A fitted model's guesses for possibly hypothetical materials

We ran ML-r2SCAN+rVV10 on orthorhombic V₃B₄(001)/hexagonal GaN(112̄0) (remark: this method failed a lab check) and found that its work of separation is 3.37 J m-2.